# Neural-network predictions for materials that may not exist (not calculations)

According to ML-DFT (r2SCAN), orthorhombic CaHfRh (Cmcm) has an interband ε2 (0.5 eV) of 43.2. According to ML-DFT (r2SCAN), orthorhombic Ba3CaInGa3Ag2 (Amm2) has an interband ε2 (0.5 eV) of 46. At the ML-DFT (r2SCAN) level, orthorhombic ScAlIn3 (Imm2) shows an interband ε2 (0.5 eV) of 75. According to ML-DFT (r2SCAN), rhombohedral YAu4Sn2 (R-3m) has an interband ε2 (0.5 eV) of 93. At the ML-DFT (r2SCAN) level, tetragonal BaRu2B2 (I4/mmm) shows an interband ε2 (0.5 eV) of 18.9. At the ML-DFT (r2SCAN) level, tetragonal Hf5MnGe4 (P4/mmm) shows an interband ε2 (0.5 eV) of 57. At the ML-DFT (r2SCAN) level, hexagonal Y2ScTi6 (P6/mmm) shows an interband ε2 (0.5 eV) of 51. At the ML-DFT (r2SCAN) level, cubic MgTi3O (Pm-3m) shows an interband ε2 (0.5 eV) of 43.6. According to ML-DFT (r2SCAN), hexagonal Sc6VP2 (P-62m) has an interband ε2 (0.5 eV) of 36.2. According to ML-DFT (r2SCAN), tetragonal YScTa4Be12 (P4mm) has an interband ε2 (0.5 eV) of 71. According to ML-DFT (r2SCAN), orthorhombic Tb5Hf5Al10V8Pd12 (Imm2) has an interband ε2 (0.5 eV) of 54. According to ML-DFT (r2SCAN), orthorhombic Zr3TaNb6B7 (Pmmm) has an interband ε2 (0.5 eV) of 61. At the ML-DFT (r2SCAN) level, rhombohedral Mg2Au4ZnSi (R-3m) shows an interband ε2 (0.5 eV) of 77. According to ML-DFT (r2SCAN), tetragonal Sr2Al4GaSiAg4 (P-4m2) has an interband ε2 (0.5 eV) of 85. At the ML-DFT (r2SCAN) level, orthorhombic Mg2TiPd2 (Cmmm) shows an interband ε2 (0.5 eV) of 64. At the ML-DFT (r2SCAN) level, orthorhombic MoNb2Si (Cmcm) shows an interband ε2 (0.5 eV) of 79.